Machine-learning estimates, not calculations

Task: estimate the ML-r2SCAN+rVV10 result for a P4₂/mnm TaO₂(101)/Cmcm CaAg(001) stack.
Answer: separation work 1.44 J/m2

Q: What does ML-r2SCAN+rVV10 give for an I4̄ ZnGa₂Se₄(001)/Fm3̄m CaS(100) stack?
A: The separation work is 0.84 J/m2.

Task: estimate the ML-r2SCAN+rVV10 result for a Pm3̄m PaIr₃(100)/Fd3̄m Fe₃O₄(100) stack.
Answer: separation work 3.49 J/m2

Q: What does ML-r2SCAN+rVV10 give for a P6₃/mmc Mg(0001)/P6₃/mmc Ho(101̄1) stack?
A: The separation work is 1.74 J/m2.

Q: What does ML-r2SCAN+rVV10 give for a Pm3̄m SrTl(110)/Pm3̄m ScRh₃(100) stack?
A: The separation work is 2.9 J/m2.

Task: estimate the ML-r2SCAN+rVV10 result for the interface between Pt(001) and ZrSi₂(001) (C49 structure) (remark: this method has passed no lab check, and failed one on pairs that react).
Answer: ideal work of separation (W_sep) 4.89 J/m2

Q: What does ML-r2SCAN+rVV10 give for a Fm3̄m Co₂MnSi(111)/Fm3̄m RbF(100) stack (remark: this method failed a lab check: work of separation)?
A: The separation work is 0.48 J/m2.

Task: estimate the ML-r2SCAN+rVV10 result for the interface between Ag(111) and MoC(101̄1) (tungsten carbide structure) (remark: this method has passed no lab check, and failed one on pairs that react).
Answer: ideal work of separation (W_sep) 2.35 J/m2

Task: estimate the ML-r2SCAN+rVV10 result for a P2₁2₁2₁ BeO₂H₂(001)/C2/m SrBi₂O₄(100) stack.
Answer: separation work 0.28 J/m2

Q: What does ML-r2SCAN+rVV10 give for P4/nmm SrHCl(001) on Pnnm FeP2(101)?
A: The separation work is 0.39 J/m2.

Q: What does ML-r2SCAN+rVV10 give for a C2/m TiO(001)/Pm3̄m SrMg(110) stack?
A: The separation work is 1.75 J/m2.

Q: What does ML-r2SCAN+rVV10 give for P-3m1 Co2AlSi2(01-11) on Fm-3m MgS(100) (remark: this method failed a lab check: work of separation)?
A: The separation work is 0.59 J/m2.

Task: estimate the ML-r2SCAN+rVV10 result for Fm-3m Cu(100) on Pm-3m HfRu(110).
Answer: separation work 3.67 J/m2

Q: What does ML-r2SCAN+rVV10 give for an I4/mmm Hf₃Te₂(001)/Im3̄m Cr(100) stack?
A: The separation work is 1.01 J/m2.

Q: What does ML-r2SCAN+rVV10 give for the interface between CuZn(110) and Al₂SiO₅(101) (andalusite structure) (remark: this method failed a lab check: a work of adhesion's change between two substrates)?
A: The ideal work of separation (W_sep) is 0.75 J/m2.

Q: What does ML-r2SCAN+rVV10 give for an I4₁/amd In₂S₃(001)/I4₁/amd TiO₂(112) stack?
A: The separation work is 0.65 J/m2.